Calculated results with some random noise added

{"formula": "monoclinic ZrO2", "sg": "P21/c", "case": "nitrogen–strontium defect pair (N_O–Sr_Zr)", "xc": "approximate hybrid DFT (HSE06)", "remark": "N_O–Sr_Zr(0) has rearranged away from the named sites; the host may rearrange around N_O–Sr_Zr(0)", "(0/-) thermodynamic transition level below the conduction band edge [eV]": 2.56}
{"formula": "ordered Hf0.5Zr0.5O2", "sg": "Pc", "case": "tungsten incorporated on the hafnium sublattice (W_Hf), chemically ordered alloy", "xc": "approximate hybrid DFT (HSE06)", "(2+/+) thermodynamic transition level below the conduction band edge [eV]": 2.61}
{"formula": "4H-SiC", "sg": "P63mc", "case": "germanium–vacancy defect pair (Ge_Si–V_C)", "xc": "approximate hybrid DFT (HSE06)", "(0/-) thermodynamic transition level below the conduction band edge [eV]": 0.55}
{"formula": "w-AlN", "case": "zirconium incorporated on the aluminum sublattice (Zr_Al)", "xc": "approximate hybrid DFT (HSE06)", "(0/-) thermodynamic transition level below the conduction band edge [eV]": 0.93}
{"formula": "monoclinic HfO2", "sg": "P21/c", "case": "vacancy of O next to a vacancy of O", "xc": "approximate hybrid DFT (HSE06)", "remark": "at or just beyond a band edge in HSE06", "(3-/4-) thermodynamic transition level below the conduction band edge [eV]": -0.74}